Machine-learning estimates, not calculations

[surrogate HSE06] HfO2 in Pca21, Ba on Hf's site next to Sc on Hf's site: binding energy ((Ba_Hf-Sc_Hf)^× formed from Ba_Hf^• + Sc_Hf′, isolated defects minus complex) = 0.78 eV
[ML-HSE06] alpha-alumina in R-3c, rhombohedral, complex formed by an O self-interstitial and Lu incorporated on the Al sublattice: binding energy ((Lu_Al-O_i)^•• formed from Lu_Al^• + O_i^•, isolated defects minus complex) = 0.46 eV